ML-r2SCAN+rVV10 predicts that BL CaI<sub>2</sub> (remark: this method failed a lab check) has a work of separation of 0.16 J/m².
ML-r2SCAN+rVV10 predicts that BL BrSe (remark: this method failed a lab check) has a work of separation of 0.24 J/m².
ML-r2SCAN+rVV10 predicts that BL Bi<sub>2</sub>TeSe<sub>2</sub> (remark: this method failed a lab check) has a work of separation of 0.29 J/m².
ML-r2SCAN+rVV10 predicts that BL OsNCl (remark: this method failed a lab check) has a work of separation of 0.30 J/m².